## Mn2Fe5In [Pbam, #55]
ML-DFT (r2SCAN) results
resistivity times mean free path: 15 ×10⁻¹⁶ Ω m²

## ZrNb4 [C2/m, #12]
ML-DFT (r2SCAN) results
resistivity times mean free path: 6.3 ×10⁻¹⁶ Ω m²